Surrogate-model predictions

Q: What does ML-estimated r2SCAN+rVV10 give for Pm-3m LaCd(110) on P6222 NbGe2(10-10)?
A: The interface separation energy is 2.6 J/m².

Q: What does ML-estimated r2SCAN+rVV10 give for PrMg(110) on SrHg(110)?
A: The interface separation energy is 1.6 J/m².